Compound; Space group; Functional; Result
orthorhombic N3Na3Os; Cmcm; ML-r2SCAN; estimated band gap including spin-orbit coupling 2.35 eV
monoclinic As6HfSr3Y2; C2/m; ML-r2SCAN+rVV10; ρ × λ (worst axis) 35.0 ×10⁻¹⁶ Ω m²
orthorhombic AuCN2H; Pbcm; ML-HSE06; αel 8.0 Å³ per formula unit
monoclinic S3Sc6SeSn2; C2/m; ML-r2SCAN; hydrostatic bulk modulus 82 GPa